Calculated results with some random noise added

Task: estimate the approximate HSE06 result for the Zr_Y-V_Y pair in bixbyite Y2O3.
Answer: pair binding energy (Zr_Y(+1) + v_Y(-3) → Zr_Y–v_Y(-2)) 1.08 eV

Task: estimate the approximate r2SCAN result for Fe atom at an interstitial site [+2] in SiC (F-43m) (3C) (remark: At the highest saddle the closed shell isn't the lowest electronic state; If the spin changes on the way, to 4 unpaired electrons, the barrier in r2SCAN could be as low as 2.76 eV; If the spin changes on the way, to 4 unpaired electrons, the barrier in HSE06 could be as low as 2.55 eV; If the spin changes on the way, to 2 unpaired electrons, the barrier in r2SCAN in the smaller cell could be as low as 2.86 eV).
Answer: migration barrier (in all three dimensions) 3.47 eV

Q: What does approximate r2SCAN give for Si interstitial, q = +4 in Ga2O3 (C2/m) (β-phase) (remark: In r2SCAN a form with the displaced host atom further from the guest, or the host further rearranged, lies up to 0.2 eV below the lowest compact form)?
A: The migration barrier (along [0 0 1]) is 1.41 eV.

Q: What does approximate HSE06 give for P on Ge's site next to Sb on Si's site in zinc-blende SiGe (an ordered alloy) (remark: P_Ge–Sb_Si(+2) can rearrange into a lower defect)?
A: The binding energy (positive if they attract) (Fermi level at the valence band's top) is -0.75 eV.

Q: What does approximate HSE06 give for an interstitial H atom with the Sr_Zr substitutional defect as its nearest neighbour in monoclinic ZrO2 (P21/c) (remark: the host may rearrange around Sr_Zr–H_i(+2); a lower state of Sr_Zr–H_i(+2) may be missing; the host may rearrange around Sr_Zr–H_i(+1))?
A: The energy of the +2/+1 transition above the valence band top is 0.2 eV.

Q: What does approximate HSE06 give for a complex of a Sb_Si substitution and Te substituting for Si in c-Si?
A: The transition level above valence band (+2/+1) is 0.31 eV.

Q: What does approximate HSE06 give for B at a Ga site next to S in place of one N atom in wurtzite GaN?
A: The binding energy in the neutral charge state is 0.57 eV.

Q: What does approximate HSE06 give for Sn on Hf's site next to interstitial F in monoclinic HfO2 (P21/c) (remark: Sn_Hf–F_i can rearrange into a lower defect)?
A: The thermodynamic -1/-3 level above the valence band is 4.65 eV.

Q: What does approximate r2SCAN give for the 0 state of the interstitial Pd atom in θ-Al2O3?
A: The rate-limiting migration barrier (along [0 1 0]) is 0.27 eV.

Task: estimate the approximate HSE06 result for As on Si's site next to N on O's site in alpha-quartz SiO2 (P3221).
Answer: association energy for As_Si(+1) + N_O(0) → As_Si–N_O(+1) 0.3 eV

Q: What does approximate HSE06 give for interstitial As atoms [-1] in cubic BN?
A: The diffusion barrier (in all three dimensions) is 7.2 eV.

Q: What does approximate HSE06 give for the V_C defect adjacent to Al on the C sublattice in cubic diamond (C)?
A: The pair binding energy (Al_C(0) + v_C(+1) → Al_C–v_C(+1)) is 7.11 eV.

Task: estimate the approximate HSE06 result for a nearest-neighbor pair of magnesium replacing a hafnium atom and substitutional aluminum on the hafnium sublattice in HfZrO4 (Pc) (an ordered alloy) (remark: the host may rearrange around Al_Hf–Mg_Hf(0); the host may rearrange around Al_Hf–Mg_Hf(-1)).
Answer: transition level above valence band (0/-1) 1.2 eV

Task: estimate the approximate HSE06 result for Li at an interstitial site and Na substituting for Zn on neighbouring sites in wurtzite ZnO (remark: a level of Na_Zn may be missing).
Answer: binding energy for E_F pinned at the conduction band's bottom 0.49 eV

Task: estimate the approximate HSE06 result for one Y atom in place of a host Al atom and the Be-on-Al substitution side by side in wurtzite AlN.
Answer: ε(0/-1) above the valence band maximum 1.4 eV

Task: estimate the approximate HSE06 result for the Fe_Ti-V_O pair in tetragonal SrTiO3 (remark: sensitive to the host's soft mode; the perfect host can distort, which the reference lacks).
Answer: binding energy for Fe_Ti(+1) + v_O(+2) → Fe_Ti–v_O(+3) -0.02 eV